Rough figures, taken from calculations and perturbed at random

| Compound | Space group | Case | Functional | Remark | Result |
|---|---|---|---|---|---|
| HfO2 | Pca2_1, No. 29 | F–Sr defect pair (F_O–Sr_Hf) | approximate HSE06 | the host may rearrange around F_O–Sr_Hf(+2); the host may rearrange around F_O–Sr_Hf(+1) | transition level above valence band (+2/+1) 0.52 eV |
| wurtzite AlN | - | Be–Li defect pair (Be_Al–Li_Al) | approximate HSE06 | - | transition level above valence band (+1/0) 0.62 eV |
| 3C-SiC | F-43m, No. 216 | Be at the Si position | approximate HSE06 | - | transition level above valence band (0/-1) 0.21 eV |
| monoclinic ZrO2 | P21/c | C on O's site next to Y on Zr's site | approximate HSE06 | - | transition level above valence band (0/-1) 3.21 eV |